# Machine-learning estimates (not simulated directly)

[ML-r2SCAN+rVV10] 1L GaTe/VN (100): unrelaxed separation energy per unit area = 0.40 J m-2
[ML-r2SCAN] PbCu2CdSeS3 in Cm, (100) surface: specific surface energy = 0.36 J m-2
[ML-r2SCAN+U] MnScTaO6 in P42nm: hole effective mass = 2.09 m0
[ML-r2SCAN] Hg5NiN2 in P6/mmm, (11-22) surface: work function φ = 4.44 eV